Surrogate-model predictions for known or invented materials (not calculations).

crystal	space group	case	functional	remark	result
MoSi2(001) (molybdenum disilicide structure) covered by TiAl(101)	-	-	ML-r2SCAN+rVV10	this method failed a lab check	ideal work of separation 3.67 J/m^2
LiGeTe2(100) surface	P-1, triclinic	from the bulk band edges	ML-r2SCAN+rVV10	-	VBM depth below vacuum 4.63 eV